{"formula": "Fe16Cu3Ni9Rh8", "sg": "C2/m, no. 12", "xc": "ML-DFT-r2SCAN", "resistivity–mean free path product (ρλ) [×10⁻¹⁶ Ω m²]": 12.6}
{"formula": "LiTi3Cl6", "sg": "P-3m1", "xc": "ML-r²SCAN+rVV10", "resistivity–mean free path product (ρλ) [×10⁻¹⁶ Ω m²]": 139}